Surrogate-model predictions for real and hypothetical materials (not calculations):

SrCuSF (P4/nmm), V on Cu's site, in the growth that favours it most
functional: ML-r2SCAN with HSE06 band edges
remark: further charges may be stable
formation energy for EF in the middle of the band gap: 3.03 eV

Tl2Mg4Cd2Te7 (I-4m2, #119), H in an interstitial position (H_i)
functional: an ML model of the study of a defect (r2SCAN, against HSE06's band edges)
remark: further charges may be stable
defect formation energy at mid-gap under the most favorable growth conditions: 1.49 eV

chalcopyrite BeSiP2, Si-on-Be antisite (Si_Be), at the allowed chemical potentials that minimize its formation energy
functional: ML-r2SCAN with HSE06 band edges
remark: further charges may be stable
formation energy for EF in the middle of the band gap: 0.59 eV

CuZn2GaS4 (I-42m, #121), Ga-on-Zn antisite (Ga_Zn), at the allowed chemical potentials that minimize its formation energy
functional: ML-r2SCAN with HSE06 band edges
remark: further charges may be stable
formation energy for EF in the middle of the band gap: 0.23 eV

GaTi2VO8 (Cmce), F on O's site, in the growth that favours it most
functional: ML-r2SCAN with HSE06 band edges
remark: further charges may be stable
formation energy for EF in the middle of the band gap: -0.90 eV

AgCd2GaS4 (I-42m), Yb on Ag's site, in the growth that favours it most
functional: ML-r2SCAN+rVV10 with HSE06 band edges
remark: further charges may be stable
formation energy for EF in the middle of the band gap: 0.80 eV

Al2SbAs (I-42d, #122), Cl in an interstitial position (Cl_i), at the allowed chemical potentials that minimize its formation energy
functional: ML-r2SCAN+rVV10 with HSE06 band edges
remark: further charges may be stable
formation energy for EF in the middle of the band gap: 2.98 eV

CaY2ZrO6 (R3, #146), Ca-on-Y antisite (Ca_Y), at the allowed chemical potentials that minimize its formation energy
functional: ML-r2SCAN with HSE06 band edges
remark: further charges may be stable
formation energy for EF in the middle of the band gap: -0.53 eV

Ti(SeO3)2 (P21/c, #14), C dopant on an O site (C_O), at the allowed chemical potentials that minimize its formation energy
functional: ML-r2SCAN with HSE06 band edges
remark: further charges may be stable
formation energy for EF in the middle of the band gap: 3.93 eV

YNbO4 (I41/a, #88), W dopant on a Nb site (W_Nb), at the allowed chemical potentials that minimize its formation energy
functional: ML-r2SCAN with HSE06 band edges
remark: further charges may be stable
formation energy for EF in the middle of the band gap: -1.12 eV

SiGe3O8 (Immm, #71), missing Si atom (v_Si), at the allowed chemical potentials that minimize its formation energy
functional: ML-r2SCAN with HSE06 band edges
remark: further charges may be stable
formation energy for EF in the middle of the band gap: 7.24 eV

Bi6Ge3TeO18 (P1, #1), missing Ge atom (v_Ge), at the allowed chemical potentials that minimize its formation energy
functional: ML-r2SCAN with HSE06 band edges
remark: further charges may be stable
formation energy for EF in the middle of the band gap: 3.19 eV

TlAl3As4 (I-42m, #121), Al self-interstitial (Al_i), at the allowed chemical potentials that minimize its formation energy
functional: ML-r2SCAN+rVV10 with HSE06 band edges
remark: further charges may be stable
formation energy for EF in the middle of the band gap: 3.42 eV

IrAs3 (Im-3), C on As's site, in the growth that favours it most
functional: ML-r2SCAN with HSE06 band edges
remark: further charges may be stable
formation energy for EF in the middle of the band gap: 3.22 eV

BiInTe (P21/m, #11), missing Te atom (v_Te), at the allowed chemical potentials that minimize its formation energy
functional: ML-r2SCAN with HSE06 band edges
remark: further charges may be stable
formation energy for EF in the middle of the band gap: 1.26 eV

Ge3Si13 (P1, #1), Ir dopant on a Ge site (Ir_Ge)
functional: an ML model of the study of a defect (r2SCAN, against HSE06's band edges)
remark: further charges may be stable
defect formation energy at mid-gap under the most favorable growth conditions: 2.54 eV